rhombohedral Cs4P2Zn (space group #166) by ML-r2SCAN+rVV10 and r2SCAN → intensity of the strongest infrared line 727 km/mol